Machine-learning estimates, not calculations

We ran surrogate r²SCAN+rVV10 on cubic CaSe(100)/tetragonal Ba2CaWO6(110) and found that its W_sep is 1.19 J m⁻².

When L12 NbRh3(110)/ζ-Fe2N-type W2C(010) is calculated with surrogate r²SCAN+rVV10, the W_sep is 5.05 J m⁻².

When Ru(0001)/Zr-terminated SrZrO3(010) is calculated with surrogate r²SCAN+rVV10 (remark: this method failed a lab check: a work of adhesion's change between two substrates), the W_sep is 1.7 J m⁻².

We ran surrogate r²SCAN+rVV10 on orthorhombic KO(110)/antiferroelectric PbZrO3(100) and found that its W_sep is 0.95 J m⁻².

When cubic NiAl(111)/tetragonal La2O2Te(101) is calculated with surrogate r²SCAN+rVV10 (remark: this method failed a lab check: work of separation), the W_sep is 1.25 J m⁻².

When Pm-3m LaMg(110) on P63/mmc Ti2GaC(0001) is calculated with surrogate r²SCAN+rVV10, the W_sep is 2.66 J m⁻².

When Pm-3n Mo3Ge(111) on P63/mmc MoSe2(0001) is calculated with surrogate r²SCAN+rVV10 (remark: this method failed a lab check: work of separation), the W_sep is 1.31 J m⁻².

When cubic V3Si(100)/cubic LiZn(100) is calculated with surrogate r²SCAN+rVV10, the W_sep is 2.46 J m⁻².

When hexagonal PtSn(10-10)/rhombohedral RbSmSe2(0001) is calculated with surrogate r²SCAN+rVV10 (remark: this method failed a lab check: work of separation), the W_sep is 0.38 J m⁻².

When Co2Si-type Ni2Ge(100)/rhombohedral Fe2O3(01-12) is calculated with surrogate r²SCAN+rVV10 (remark: this method failed a lab check: work of separation), the W_sep is 1.61 J m⁻².

We ran surrogate r²SCAN+rVV10 on cubic PbS(111)/tetragonal Ag2BaGeS4(110) and found that its W_sep is 0.72 J m⁻².

We ran surrogate r²SCAN+rVV10 on Ibam SiSe2(110) on C2/m Al2O3(100) and found that its W_sep is 0.23 J m⁻².

We ran surrogate r²SCAN+rVV10 on P-6m2 WC(10-10) on P-3m1 Ac2O3(0001) (remark: this method failed a lab check: work of separation) and found that its W_sep is 1.87 J m⁻².

We ran surrogate r²SCAN+rVV10 on Cmcm NbB(010) on Pm-3m ZrRu(100) and found that its W_sep is 6.84 J m⁻².

When α-Th(111)/cubic CdSe(110) is calculated with surrogate r²SCAN+rVV10 (remark: this method failed a lab check: work of separation), the W_sep is 1.71 J m⁻².

We ran surrogate r²SCAN+rVV10 on tetragonal FeNi(001)/cubic BAs(100) (remark: this method failed a lab check: work of separation) and found that its W_sep is 3.58 J m⁻².

When face-centered cubic Pd(110)/TiSi2(001) (Fddd) is calculated with surrogate r²SCAN+rVV10, the W_sep is 4.24 J m⁻².

We ran surrogate r²SCAN+rVV10 on orthorhombic Ag3AsS4(010)/trigonal CaCd2P2(10-11) and found that its W_sep is 0.58 J m⁻².

We ran surrogate r²SCAN+rVV10 on D0a Cu3Al(100)/inverse perovskite Ti3InN(111) and found that its W_sep is 3.23 J m⁻².

When cubic YIr2(111)/monoclinic ScTaO4(010) is calculated with surrogate r²SCAN+rVV10 (remark: this method failed a lab check: work of separation), the W_sep is 1.84 J m⁻².

When cubic Rb2O(111)/tetragonal SnO2(100) is calculated with surrogate r²SCAN+rVV10, the W_sep is 0.71 J m⁻².

We ran surrogate r²SCAN+rVV10 on L12 ThRh3(100)/cubic KCl(100) (remark: this method failed a lab check: work of separation) and found that its W_sep is 0.53 J m⁻².

We ran surrogate r²SCAN+rVV10 on monoclinic TiS3(10-1)/cubic CeO2(111) and found that its W_sep is 0.62 J m⁻².

We ran surrogate r²SCAN+rVV10 on Pm-3m TiRu(111) on Fm-3m CaF2(111) (remark: this method failed a lab check: work of separation) and found that its W_sep is 0.86 J m⁻².